Machine-learning estimates, not calculations

1. tetragonal YSi2(103)/cubic ZnSe(110) stack: surrogate r²SCAN+rVV10 (remark: this method failed a lab check: work of separation) work of separation 0.56 J/m²
2. C2/c Ta6S(001) on Fd-3m LaNi2(110): surrogate r²SCAN+rVV10 work of separation 3.85 J/m²
3. I4/mmm In(110) on Cmc21 MoP2(111): surrogate r²SCAN+rVV10 work of separation 1.57 J/m²
4. orthorhombic PtSi(100)/hexagonal BaAg5(10-10) stack: surrogate r²SCAN+rVV10 work of separation 2.38 J/m²
5. trigonal BaMg2Sb2(0001)/cubic LiZnN(110) stack: surrogate r²SCAN+rVV10 work of separation 1.14 J/m²
6. cubic LaPd3(110)/tetragonal W5Si3(110) stack: surrogate r²SCAN+rVV10 work of separation 3.62 J/m²
7. I4/mmm MoSi2(110) on Pbam Ru5Si3(110): surrogate r²SCAN+rVV10 work of separation 4.68 J/m²
8. tetragonal Sn(100)/cubic CsBr(110) stack: surrogate r²SCAN+rVV10 (remark: this method failed a lab check: work of separation) work of separation 0.29 J/m²
9. trigonal Ti2O(0001)/trigonal GeO2(10-10) stack: surrogate r²SCAN+rVV10 (remark: this method failed a lab check: work of separation) work of separation 5.2 J/m²
10. orthorhombic CrB(111)/hexagonal AlN(10-10) stack: surrogate r²SCAN+rVV10 (remark: this method failed a lab check: work of separation) work of separation 2.08 J/m²
11. Fm-3m Ca(111) on P4/nmm LaOF(101): surrogate r²SCAN+rVV10 (remark: this method failed a lab check: work of separation) work of separation 1.12 J/m²
12. cubic Co(111)/hexagonal AlB2(10-12) stack: surrogate r²SCAN+rVV10 work of separation 3.88 J/m²
13. cubic ThSe(100)/rhombohedral Bi2Se3(0001) stack: surrogate r²SCAN+rVV10 (remark: this method failed a lab check: work of separation) work of separation 1.22 J/m²
14. Ba(110) bonded to Mo5Si3(101) (W5Si3 type): surrogate r²SCAN+rVV10 (remark: this method has passed no lab check, and failed one on pairs that react) work of separation 2.1 J/m²
15. tetragonal Ba2Nb5O9(001)/tetragonal TaMoN(001) stack: surrogate r²SCAN+rVV10 work of separation 2.69 J/m²
16. cubic HoN(100)/cubic BeTe(110) stack: surrogate r²SCAN+rVV10 work of separation 0.55 J/m²
17. cubic LuPd(110)/monoclinic Nb2O5(111) stack: surrogate r²SCAN+rVV10 (remark: this method failed a lab check: work of separation) work of separation 2.49 J/m²
18. hexagonal YCo5(11-21)/rhombohedral HgIn(01-12) stack: surrogate r²SCAN+rVV10 work of separation 2.65 J/m²
19. rhombohedral Zr3O(0001)/orthorhombic BiNbO4(010) stack: surrogate r²SCAN+rVV10 (remark: this method failed a lab check: work of separation) work of separation 2.14 J/m²
20. I41/amd Sn(100) on Pnma PdSi(101): surrogate r²SCAN+rVV10 work of separation 1.61 J/m²
21. P42/mnm IrO2(101) on Cmcm NbB(010): surrogate r²SCAN+rVV10 work of separation 5.34 J/m²
22. rhombohedral Y2C(10-14)/cubic HfN(100) stack: surrogate r²SCAN+rVV10 work of separation 1.98 J/m²
23. cubic PrB6(111)/orthorhombic Cu2SnTe3(121) stack: surrogate r²SCAN+rVV10 work of separation 0.74 J/m²
24. Pnma Na2S5(011) on Fm-3m CaO(100): surrogate r²SCAN+rVV10 work of separation 0.29 J/m²
25. cubic ErMg(110)/cubic Cs2TeCl6(110) stack: surrogate r²SCAN+rVV10 (remark: this method failed a lab check: work of separation) work of separation 2.46 J/m²
26. tetragonal NbAs(001)/tetragonal ZrAl3(001) stack: surrogate r²SCAN+rVV10 work of separation 3.4 J/m²
27. Pm-3m Pd3Sn(111) on Pm-3m MgPd(111): surrogate r²SCAN+rVV10 work of separation 2.68 J/m²
28. tetragonal Nb3B2(100)/tetragonal NbRu(110) stack: surrogate r²SCAN+rVV10 work of separation 5.05 J/m²
29. Pm-3m TmTl(111) on Pnnm CuSe2(101): surrogate r²SCAN+rVV10 work of separation 3.02 J/m²
30. cubic LaRh2(100)/cubic Nb3Sn(100) stack: surrogate r²SCAN+rVV10 work of separation 4.35 J/m²
31. Pm-3m BaNbO3(100) on P43212 Cu2S(101): surrogate r²SCAN+rVV10 (remark: this method failed a lab check: work of separation) work of separation 1.41 J/m²
32. R-3c Ti2O3(01-12) on Pm-3m HoRh(100): surrogate r²SCAN+rVV10 work of separation 2.65 J/m²